Properties predicted by machine learning for known or invented materials (not first-principles results):

Compound & Space group & Case & Functional & IP [eV] \\
\hline
lithium tin nitride LiSn$_2$N$_3$ & Pbcn, No. 60 & (110) surface & ML-DFT (r2SCAN) & 5.27 \\